Surrogate-model predictions

[ML-HSE06] polar orthorhombic HfO2, first-neighbour pair formed by Ti occupying one Hf site and Ta at a site normally held by Hf (remark: shallow levels aren't counted): E_C − ε(-5/-6) = 0.24 eV
[estimated HSE06] theta-Al2O3 (space group C2/m), interstitial Cu adjacent to P on the O sublattice (remark: shallow levels aren't counted): transition level below conduction band (+1/0) = 3.68 eV
[ML-estimated HSE06] wurtzite AlN, Y at a site normally held by Al as a nearest neighbour of substitutional As on the N site (remark: shallow levels aren't counted): distance of the +1/0 level below the conduction band = 4.01 eV